* interface of SrZrxTi1−xO3 (x = 0.5) with Ba0.5Sr0.5Sn0.5Ti0.5O3 grown on BaTi0.5Ge0.5O3(001): an ML model of a dielectric-dependent hybrid+SOC (remark: this method failed a lab check) valence-band offset (first layer minus the second layer) 0.15 eV
* AgNbO3/KNbO3 on KTaO3(001): an ML model of a dielectric-dependent hybrid+SOC (remark: this method failed a lab check) valence-band offset (first layer minus the second layer) 0.65 eV
* interface of β-Ga2O3 with β-AlGaO3 grown on β-Al1.5In0.5O3(001): an ML model of a dielectric-dependent hybrid+SOC (remark: this method failed a lab check) valence-band offset (first layer minus the second layer) 0.10 eV
* SrZrO3/Ba0.5Pb0.5TiO3 on SrTiO3(001): an ML model of a dielectric-dependent hybrid+SOC (remark: this method failed a lab check) valence-band offset (first layer minus the second layer) -1.45 eV
* interface of SrZrO3 with LaxY1−xLuO3 (x = 0.5) grown on PbSnO3(001): an ML model of a dielectric-dependent hybrid+SOC (remark: this method failed a lab check) valence-band offset (first layer minus the second layer) -1.01 eV
* interface of KTaO3 with YInxLu1−xO3 (x = 0.75) grown on KNbO3(001): an ML model of a dielectric-dependent hybrid+SOC (remark: this method failed a lab check) valence-band offset (first layer minus the second layer) -0.26 eV
* interface of NaTaxNb1−xO3 (x = 0.5) with K0.5Ag0.5Nb0.75Sb0.25O3 grown on K0.5Na0.5TaO3(001): an ML model of a dielectric-dependent hybrid+SOC (remark: this method failed a lab check) valence-band offset (first layer minus the second layer) -0.22 eV
* interface of Ba0.5Ca0.5Hf0.25Sn0.75O3 with BaxPb1−xZrO3 (x = 0.5) grown on Ba0.5Pb0.5SnO3(001): an ML model of a dielectric-dependent hybrid+SOC (remark: this method failed a lab check) valence-band offset (first layer minus the second layer) -1.16 eV
* interface of PbSnO3 with BaxPb1−xZrO3 (x = 0.5) grown on Sr0.5Pb0.5Hf0.75Sn0.25O3(001): an ML model of a dielectric-dependent hybrid+SOC (remark: this method failed a lab check) valence-band offset (first layer minus the second layer) -0.08 eV
* interface of β-Al0.5In0.25Ga1.25O3 with β-AlxIn1−xGaO3 (x = 0.75) grown on β-AlGaO3(010): an ML model of a dielectric-dependent hybrid+SOC (remark: this method failed a lab check) valence-band offset (first layer minus the second layer) 0.10 eV
* interface of β-Ga2O3 with β-AlxIn1−xGaO3 (x = 0.5) grown on β-Al0.25Ga1.75O3(001): an ML model of a dielectric-dependent hybrid+SOC (remark: this method failed a lab check) valence-band offset (first layer minus the second layer) -0.26 eV
* interface of β-(InxGa1−x)2O3 (x = 0.25) with β-Al1.5In0.25Ga0.25O3 grown on β-Al0.75In0.5Ga0.75O3(010): an ML model of a dielectric-dependent hybrid+SOC (remark: this method failed a lab check) valence-band offset (first layer minus the second layer) 0.21 eV